Crystal & Symmetry & Functional & Remark & Result \\
\hline
amorphous Nb59Ti33Sc8 oxide & - & ML-r2SCAN+rVV10 & a learned potential made the glass & density 4.26 g/cm^3 \\
TiN (001)/fluorite-structured BaF$_2$ (110) interface & - & ML-r2SCAN+rVV10 with HSE06 band edges & - & Φ$_{Bn}$ 1.92 eV \\
AuPt in contact with a-SiO$_2$ & - & ML-r²SCAN & a learned potential made the glass; this method failed a lab check & effective work function (EWF) 5.01 eV \\
tetragonal CuNiS$_2$ & #115 & ML-r2SCAN+rVV10 & - & rigidity modulus 21.1 GPa \\
a-Ge$_{41}$Al$_3$Te$_{56}$ & - & ML-r2SCAN+rVV10 & a learned potential made the glass & formation energy 0.03 eV per atom \\
crystalline Hf$_3$YN$_4$ in contact with a-HfO$_2$, with 7 O/nm² at the interface & - & ML-r²SCAN & a learned potential made the glass & unrelaxed interfacial separation energy per unit area 4.96 J/m^2 \\
rhombohedral BiPF$_6$ & #148 & ML-r²SCAN & - & bulk modulus 14.3 GPa \\
diamond (111) covered by Mg$_2$Y & - & ML-r2SCAN with HSE06 band edges & this method failed a lab check & Φ$_{Bn}$ 4.16 eV \\